Neural-network predictions

Compound  Space group  Method  Debye characteristic temperature from the first moment of the phonon spectrum [K]
Ca$_{8}$TiReNi$_{9}$O$_{30}$  F$\bar{4}$3m  ML-r2SCAN+U  716
Ba(SCoO)2  C2/c  ML-r2SCAN  502
Rb$_{3}$Er$_{2}$Cl$_{9}$  R$\bar{3}$c  ML-r2SCAN+rVV10  243
MgCd$_{4}$Te$_{5}$  P312  ML-r2SCAN+rVV10  214
La3CuO6  Cmc21  ML-r2SCAN  533
AgZn$_{2}$GaS$_{4}$  I$\bar{4}$2m  ML-r2SCAN  389
Ta2TeS6  C2/m  ML-r2SCAN+rVV10  408
Sr$_{2}$La$_{4}$CuPtO$_{10}$  Cmmm  ML-r2SCAN  499
Ba$_{3}$Se$_{2}$S  Immm  ML-r2SCAN  205
Nd$_{2}$Co(SO$_{4}$)$_{2}$(TeO$_{3}$)$_{2}$  P$\bar{1}$  ML-r2SCAN+U  807
Sr$_{2}$LaSbO$_{6}$  C2/m  ML-r2SCAN  559
RhSnTe  P2$_{1}$/c  ML-r2SCAN  279